Output of a DFT surrogate for known or invented materials (not calculations):

compound, space group, system, theory, remark, result
Y2CuAl3, R-3m, (11-20) surface, ML-DFT-r2SCAN, -, work function 3.91 eV
Ca5Al2As6(041) slab, Pbam, -, an ML model of the study of adsorption in HSE06 (starting from r2SCAN's structures), -, HSE06 ΔE_ads(O) -0.82 eV
InxGa1−xP (x = 0.8125)–HgxZn1−xTe (x = 0.5) heterointerface on Hg0.6875Zn0.3125Se(001), -, -, ML-HSE06 + spin-orbit coupling, this method failed a lab check, barrier height for holes going from In0.8125Ga0.1875P to Hg0.5Zn0.5Te -0.63 eV
"Mo3Ca deposited on amorphous ZrO2, interfacial oxygen 2 nm⁻²", -, -, ML-DFT-r2SCAN, a learned potential made the glass, unrelaxed work of adhesion 3.28 J/m²
Zr4TeSO14, P2_1/c, -, ML-DFT-HSE06, -, static dielectric constant 17.0
C5H8PtO5, P2_12_12, -, ML-r2SCAN+rVV10, -, shear modulus of elasticity 8.8 GPa
Sr5Mg, Cmmm, -, ML-DFT-r2SCAN, -, Drude plasma frequency 2.77 eV
"ZnO (10-10) (P6_3mc) on top of Si (100) (Fd-3m), lattice match 3", -, -, ML-r2SCAN+rVV10 with HSE06 band edges, -, barrier height for holes going from ZnO to Si -2.31 eV